Estimated by a model fitted to DFT

{"compound": "ferroelectric orthorhombic hafnium dioxide", "system": "defect pair of arsenic substituting for hafnium and aluminum substituting for hafnium", "method": "ML-estimated HSE06", "binding energy (positive if they attract) (Al_Hf(-1) + As_Hf(-3) → Al_Hf–As_Hf(-4)) [eV]": 0.07}